Values estimated by a neural network for real and hypothetical materials (not first-principles results)

We ran ML-r2SCAN+rVV10 with HSE06 band edges on the Na(100)/PdP2O6(210) interface (remark: this method failed a lab check) and found that its electron barrier is 2.02 eV.
When Pb2ZrTiO6(110) [perovskite (100)] with a NaBr(100) overlayer, fit 3 is calculated with ML-r2SCAN+rVV10 with HSE06 band edges, the valence offset (film less substrate) is -0.26 eV.
When Ba6Rh2Pd (P4122, no. 91) is calculated with ML-r2SCAN meta-GGA, the plasma frequency is 1.71 eV.
We ran ML-r2SCAN+U on BeFe2O4 (P21/m, no. 11) and found that its predicted band gap is 1.94 eV.
When C16H12BrN (C2, no. 5) is calculated with ML-HSE06 hybrid DFT, the predicted band gap is 3.84 eV.
We ran ML-DFT (PBEsol) on Fe4CoNi4Te (I4/m, no. 87) and found that its predicted band gap is 0.00 eV.
We ran ML-r2SCAN+rVV10 with HSE06 band edges on the Nb3Se4(11-20)/RbErO2(0001) interface (remark: this method failed a lab check; 4f levels left out) and found that its electron barrier is 4.34 eV.
We ran ML-r2SCAN+D3 on silicon-arsenic-sulfur glass (6 at.% Si, 15 at.% As and 79 at.% S) (remark: a learned potential made the glass) and found that its predicted gap without tail states is 2.34 eV.